Machine-learning estimates for known or invented materials

ML-r²SCAN run on Ca2MgWO6(10-1) slab [P-1, No. 2] finished: ionisation energy = 5.88 eV
ML-HSE run on CoGa2O4 [Fd-3m] finished: ε_inf = 3.79
ML-r²SCAN run on Ba5GeP3Ir2Ru [Pnnm, No. 58] finished: ρ(300 K) = 87 μΩ-cm
ML-r2SCAN+rVV10 run on Ga2Si18Sb4Os15 [I4122] finished: mh = 0.68 m_0
ML-r²SCAN run on Cs2Zn2ZrS5 [Cmc2_1, No. 36] finished: shear elastic modulus = 18.2 GPa
ML-r2SCAN+rVV10 with HSE06 band edges run on cubic HoTl(110)/cubic AlSb(110), lattice match 2 (remark: this method failed a lab check; 4f levels left out) finished: Schottky barrier Φn = 0.80 eV
ML-r2SCAN+D3 run on a-Si30As21Sb5Se44 (at.%) (remark: a learned potential made the glass) finished: estimated electronic band gap ignoring tail states = 1.84 eV
ML-r2SCAN with HSE06's shift run on a-P2O5–WO3–GeO2 (58.7 mol% P2O5, 23.8 mol% WO3, 17.5 mol% GeO2) (remark: a learned potential made the glass; this method failed a lab check) finished: estimated Tauc gap = 4.47 eV